Rough figures, taken from calculations and perturbed at random

α-Al2O3 (space group R-3c), Ga on Al's site next to Ti on Al's site by approximate HSE => E_bind (EF = Ev + Eg/2, positive = bound) -0.22 eV
zirconium silicate (ZrSiO₄) (space group I4₁/amd), vacancy–P complex (VSi–PSi) by approximate HSE (remark: P_Si–v_Si can rearrange into a lower defect; v_Si can rearrange into a lower defect) => E_bind ((P_Si-Vac_Si)′′′ from P_Si• + Vac_Si′′′′, positive = bound) 0.69 eV
zinc-blende gallium arsenide (space group F4̄3m), vacancy–Ga complex (VAs–GaAs) by approximate HSE (remark: Ga_As–v_As can rearrange into a lower defect) => (+1/0) thermodynamic transition level above the valence band edge 0.98 eV
wurtzite gallium nitride, Ga vacancy defect (VGa) by approximate HSE => (0/−1) thermodynamic transition level below the conduction band edge 1.9 eV
zinc-blende GeSi, vacancy–C complex (VSi–CSi), an ordered alloy by approximate HSE (remark: C_Si–v_Si(-2) can rearrange into a lower defect; C_Si–v_Si can rearrange into a lower defect) => (−1/−2) thermodynamic transition level above the valence band edge 0.45 eV
2H-tungsten diselenide, vacancy–vacancy complex (VSe–VSe) by approximate HSE => (0/−1) thermodynamic transition level above the valence band edge 0.51 eV
2H-aluminum nitride, Sc–O complex (ScAl–ON) by approximate HSE => E_bind (neutral defects, positive = bound) 0.8 eV
HZO (HfZrO₄) (space group Pc), W–La complex (WHf–LaZr), an ordered alloy by approximate HSE => E_bind ((La_Zr-W_Hf)× from La_Zr′ + W_Hf•, positive = bound) 0.14 eV
IGZO (InGaZnO₄) (space group P2/m), F–W complex (Fᵢ–W_In), an ordered alloy by approximate HSE (remark: F_i can rearrange into a lower defect) => E_bind (neutral defects, positive = bound) 2.24 eV
monoclinic zirconium dioxide (space group P2₁/c), N–C complex (NO–CO) by approximate HSE (remark: a level of C_O–N_O may be missing) => E_bind (neutral defects, positive = bound) 3.89 eV
silicon-I, C–As complex (Cᵢ–As_Si) by approximate HSE => E_bind (neutral defects, positive = bound) 0.88 eV
β-Ga2O3 (space group C2/m), C on O's site next to In on Ga's site by approximate HSE => E_bind ((C_O-In_Ga)′ from C_O′ + In_Ga×, positive = bound) -0.01 eV
zircon-type hafnium silicate, Ti–La complex (TiHf–LaHf) by approximate HSE => E_bind (neutral defects, positive = bound) 0.45 eV
α-quartz SiO2 (space group P3221), N on O's site next to Sn on Si's site by approximate HSE (remark: the host may rearrange around N_O–Sn_Si(+2)) => E_bind ((N_O-Sn_Si)•• from N_O• + Sn_Si× + h⁺, positive = bound) 1.13 eV
ZnS (space group F-43m), Hf migration by the interstitial mechanism, zinc-blende, charge +4 by approximate r²SCAN (remark: In r2SCAN a form with the displaced host atom further from the guest, or the host further rearranged, lies up to 0.3 eV below the lowest compact form) => migration energy (Em) for three-dimensional transport 1.19 eV
zinc-blende boron nitride, vacancy–C complex (VN–CN) by approximate HSE (remark: C_N–v_N can rearrange into a lower defect; v_N can rearrange into a lower defect) => E_bind ((C_N-Vac_N)× from C_N′ + Vac_N•, positive = bound) 1.49 eV
4H-silicon carbide, F–B complex (Fᵢ–B_Si) by approximate HSE (remark: B_Si–F_i can rearrange into a lower defect) => E_bind ((B_Si-Fᵢ)′′ from B_Si′ + Fᵢ′, positive = bound) -0.56 eV
cubic Y2O3 (space group Ia-3), Ge on Y's site next to a vacancy of O by approximate HSE => E_bind (EF = Ev + Eg/2, positive = bound) 0.92 eV
cuprite copper(I) oxide, Pᵢ diffusion, q = -1 by approximate r²SCAN (remark: 1 of the search's elastic bands or relaxations gave no result, which could hide a lower path; In r2SCAN the search met a form with two or more host atoms on other elements' sites, 1.6 eV under the path's top; The lowest form's or the saddle's largest moves, in the smaller cell and then in HSE06, add up to over 0.8 Å, so HSE06's value is less sure) => migration energy (Em) for three-dimensional transport 2.1 eV
ferroelectric orthorhombic hafnia, Sr–N complex (SrHf–NO) by approximate HSE => E_bind ((N_O-Sr_Hf)× from N_O•• + Sr_Hf′′, positive = bound) 1.79 eV
β-Si3N4 (space group P63/m), C on Si's site by approximate HSE => (0/−2) thermodynamic transition level above the valence band edge 4.39 eV
magnesium oxide (MgO) (space group Fm3̄m), vacancy–B complex (VMg–BMg) by approximate HSE => (0/−1) thermodynamic transition level below the conduction band edge 6.11 eV
bixbyite scandia, Hᵢ diffusion, q = +1 by approximate r²SCAN => migration energy (Em) for three-dimensional transport 0.77 eV
wurtzite beryllium oxide (space group P6₃mc), Li–Li complex (LiBe–LiBe) by approximate HSE => E_bind ((Li_Be-Li_Be)′ from Li_Be′ + Li_Be×, positive = bound) 0.43 eV